Formula	Space group	Method	Result
monoclinic La4Ni8P7Sb	C2/c	ML-r²SCAN	states at the Fermi level 0.52 per eV per atom
tetragonal Cu2LaO2ScSe2	P4mm	ML-r²SCAN	electronic polarisability 22 Å³ per formula unit
Sr(BO4)3	P63/m	ML-r²SCAN	net magnetic moment 0.12 μB/atom
monoclinic Ga2Pt4Zn3	C2/m	ML-r²SCAN	resistivity times mean free path 13 ×10⁻¹⁶ Ω m²